Machine-learning estimates, not calculations

Compound; Space group; System; Method; Remark; Result
β-Ga2O3; C2/m; Cu on Ga's site next to interstitial O; ML-HSE06; shallow levels aren't counted; charge-state transition level (−1/0) referenced to the VBM 2.21 eV
diamond cubic Si; -; H–Mn complex (Hᵢ–Mnᵢ); estimated HSE06; shallow levels aren't counted; charge-state transition level (0/+1) referenced to the VBM 0.67 eV
β-Si₃N₄; P6₃/m; Cd–O complex (CdSi–ON); surrogate HSE06; shallow levels aren't counted; charge-state transition level (−1/0) referenced to the VBM 0.87 eV
monoclinic ZrO2; P21/c; I on O's site next to a vacancy of O; ML-estimated HSE06; shallow levels aren't counted; charge-state transition level (0/+1) referenced to the VBM 4.65 eV
4H-SiC; -; Cl–N complex (Clᵢ–Nᵢ); ML-predicted HSE06; shallow levels aren't counted; charge-state transition level (−2/0) referenced to the VBM 3.13 eV